Estimates from a network trained on simulations (not simulated directly):

ML-HSE06 hybrid DFT run on orthorhombic barium carbonate (BaCO₃) (Pnma), N substitutional on O (NO) (remark: further charges may be stable) finished: (0/-1) acceptor level above the valence band = 3.1 eV
ML-r2SCAN with HSE06 band edges run on rhombohedral Sr₂O(CN₂) (R-3m), Li substitutional on Sr (LiSr) (remark: further charges may be stable) finished: (0/-1) acceptor level above the valence band = 1.1 eV
ML-r2SCAN with HSE06 band edges run on Ag3Se2Si3P6 (I-43m), P vacancy (remark: further charges may be stable) finished: (0/-1) acceptor level above the valence band = 0.3 eV
ML-HSE06 hybrid DFT run on monoclinic Ag₂SiTe₃ (Cc), Ag monovacancy (VAg) (remark: further charges may be stable) finished: (0/-1) acceptor level above the valence band = 0.0 eV